Estimates only: a machine-learned model predicted what each named method would give, and no value below is a calculation or measurement. Some random noise has been added.

At the estimated r2SCAN meta-GGA level, the dopant segregation energy (positive if the dopant prefers the semiconductor interior to every interface site) for a single B atom replacing Si at the interface that Si(110) forms with FeB4 (relaxed from COD 1512396) (remark: an idealized interface) is -0.9 eV.
Next is the Pt interstitial at the buried interface of Mg (hcp)-covered Si(110) (remark: an idealized interface), where estimated r2SCAN meta-GGA puts the interface segregation energy at -3.3 eV.
Checked the estimated HSE06 hybrid DFT E_b (positive = bound) for neutral pair from neutral constituents for the complex formed by germanium-site vanadium and germanium-site manganese in zinc-blende SiGe (ordered alloy) and got 1.9 eV.
We report the estimated HSE06 hybrid DFT binding energy (positive if they attract) (between neutral defects) for Mg on Hf's site next to interstitial N in HfZrO4 (Pc, an ordered alloy) as 1.8 eV.
For a substitutional hydrogen impurity at the oxygen site next to a substitutional arsenic impurity at the oxygen site in tetragonal germanium(IV) oxide, the binding energy E_b (neutral defects, positive = bound) expected from estimated HSE06 hybrid DFT is 0.5 eV.
The entry for a single C atom replacing Si at the buried interface of Er5Si3-covered Si(100) (remark: an idealized interface) records the estimated r2SCAN meta-GGA segregation energy (best interface site versus semiconductor bulk, negative values favour pile-up) as about -1.00 eV.
Question: For the Pd(001)/bixbyite-type In2O3(110) junction incorporating 1.1e15 B atoms per square centimetre (remark: this method failed a lab check: a work of adhesion's change between two substrates), what is the film-substrate work of separation (including relaxation, with the impurity remaining on the surface where it is more stable) in estimated r2SCAN+rVV10? Answer: about 2.1 J m⁻².
